According to ML-r2SCAN, a MnDy₂N₃(101) slab (Immm, #71) has a WF of 2.91 eV.
According to ML-r2SCAN, a Zr₆CP₂Se₃(100) slab (C2/m, #12) has a WF of 3.67 eV.